Values estimated by a neural network for known or invented materials (not first-principles results)

Compound, Space group, Case, Method, Remark, Result
In2 Se3 Th1, #11, -, ML-r2SCAN and r2SCAN+rVV10, -, ε∞ 9
interface of β-Ga1.75In0.25O3 with β-In0.5Al0.5GaO3 on β-Al0.25Ga1.75O3(−201), -, -, an ML model of a dielectric-dependent hybrid with spin–orbit coupling, this method failed a lab check, valence band offset of β-In0.25Ga1.75O3 with respect to β-Al0.5In0.5GaO3 -0.3 eV
Y2RuPt, P4/mmm, (102) surface, ML-r²SCAN, -, E_vac − EF 3.6 eV
interface of Ge0.71875Si0.28125 with Ge0.625Si0.375 on Ge(110), -, -, ML-HSE06 with spin–orbit coupling, this method failed a lab check, valence band offset of Si0.28125Ge0.71875 with respect to Si0.375Ge0.625 0.1 eV
As3 C1 Zr5, #193, -, ML-r²SCAN, -, bulk elastic modulus 147 GPa
Al4 Ga5 Zn1, #79, (130)-oriented surface, "ML-BEEF-vdW, on RPBE's structures", -, S adsorption energy (BEEF-vdW) -1.3 eV
Bi4 Nb2 O11, #2, (112)-oriented surface, ML-r²SCAN, -, E_surf 0.6 J/m2
Ge12H14N4O2, P21/c, -, ML-r2SCAN+rVV10, -, effective mass of holes 1.4 mₑ
NdCd (111)/TaC (100) interface, -, -, ML-r2SCAN+rVV10, this method failed a lab check, work of separation per unit area 2.1 J/m2
ScIn(BO3)2, P21212, -, ML-HSE06, -, estimated electronic band gap 5.8 eV
B4 Co4 Sc1, #137, -, ML-r²SCAN, -, Drude plasma frequency 2.3 eV
Al7 F24 Mn1, #2, (100)-oriented surface, ML-r2SCAN+rVV10, -, ionisation energy 9.0 eV